ML-r²SCAN+rVV10 with HSE06 band edges predicts that BaO2(001) (I4/mmm) on a Ta2O5(100) (C2/c) substrate has a barrier height for holes going from BaO2 to Ta2O5 of 2.0 eV.

ML-r2SCAN meta-GGA gives the (100) surface of Sm3BCN4 (Imm2) a work function of 3.2 eV.

ML-r²SCAN+D3 gives amorphous As11S66Sb14Te9 (remark: a learned potential made the glass) an E_form of 0.0 eV atom⁻¹.

ML-r2SCAN meta-GGA gives a (2 0 -1)-oriented surface of monoclinic Ca3AgAl3 intermetallic (#12) a work function of 2.7 eV.

ML-r2SCAN meta-GGA gives tetragonal yttrium strontium technetium oxide Y7Sr8TcO32 (#82) an estimated band-gap energy of 0.9 eV.

ML-r²SCAN+rVV10 predicts that monoclinic calcium tin telluride Ca7Sn2Te3 (#12) has a B_0 of 33 GPa.

ML-r2SCAN meta-GGA gives orthorhombic InCo intermetallic (#63) a resistivity ρ at 300 K of 30 μΩ·cm.

ML-r²SCAN+rVV10 predicts that tetragonal Br4 Ge1 Rb2 (#139) has a m_e* of 0.25 mₑ.

ML-r2SCAN meta-GGA predicts that tetragonal strontium tungsten manganese phosphide SrWMnP2 (#119) has an estimated band-gap energy of 0.0 eV.

ML-r2SCAN meta-GGA predicts that NiGaON (Pna21) has a formation energy from the elements of -0.8 eV atom⁻¹.

ML-r²SCAN+U gives monoclinic In1 La1 Ni1 O6 Ru1 (#14) an effective mass of a hole (m*_h) of 5 mₑ.

ML-r²SCAN, from the Fermi surface gives tetragonal titanium palladium silicide Ti4PdSi (#124) a ⟨ħω_p⟩ of 2.2 eV.

ML-r²SCAN+rVV10 with HSE06 band edges predicts that the V(110)/InTaO4(−111) (wolframite type) interface has an n-type Schottky barrier height of 1.3 eV.

ML-r²SCAN with HSE06 band edges predicts that the Ge(110)–PtTe interface (remark: this method failed a lab check) has an n-type Schottky barrier height of 0.7 eV.

ML-r²SCAN+rVV10 gives the InSeTe3 bilayer (remark: this method failed a lab check) a separation energy per unit area of 0.33 J/m².

ML-r²SCAN+rVV10 gives the InP(110) (F-43m)/Ag2SiO3(011) (P212121) interface (remark: this method failed a lab check) a work of separation per unit area of 1.5 J/m².

ML-r²SCAN with HSE06's shift gives amorphous Al0.54Lu0.46OxNy (N/(N+O) = 0.25) (remark: a learned potential made the glass; this method failed a lab check) an estimated band gap energy by the Tauc method of 4.2 eV.

ML-r2SCAN meta-GGA gives the (11-20) rhombohedral Ca1 Ga1 Hf1 La1 O6 surface (#146) a surface energy of 1.3 J/m².

ML-r²SCAN+rVV10 with HSE06 band edges predicts that ThTe(110) (Pm-3m)/Zr2N2S(0001) (P63/mmc) (remark: this method failed a lab check) has an n-type Schottky barrier height of -0.3 eV.

ML-r²SCAN+rVV10 with HSE06 band edges gives a Te-on-P antisite defect in tetragonal Cd1 In3 P1 Te4 (#108) (under the most favorable growth conditions for the defect) (remark: further charges may be stable) a formation energy ΔE_f with the Fermi level at the center of the bandgap of 0.4 eV.

ML-r2SCAN meta-GGA gives a (2 1 0)-oriented surface of cubic Ti2MnFe intermetallic (#225) a work function of 3.7 eV.

ML-r²SCAN+rVV10 with HSE06 band edges predicts that K(110) (Im-3m)/ZnS(0001)A (P63mc) [4H polytype] (remark: this method failed a lab check) has an n-type Schottky barrier height of 1.0 eV.

ML-r2SCAN meta-GGA predicts that a (1 1 4)-oriented surface of tetragonal LiMgCuRh intermetallic (#119) has a work function of 3.8 eV.

ML-HSE06 + SOC predicts that the In0.125Al0.0625Ga0.8125Sb/In0.625Al0.375Sb interface on GaSb(001) (remark: this method failed a lab check) has a barrier height for holes going from In0.125Al0.0625Ga0.8125Sb to In0.625Al0.375Sb of 0.0 eV.